Compound & Symmetry & Functional & Mean imaginary dielectric constant ε₂ due to interband transitions at wavelengths of 800 to 2500 nm \\
\hline
VZn$_{4}$ & P4/m, tetragonal & ML-r2SCAN & 32 \\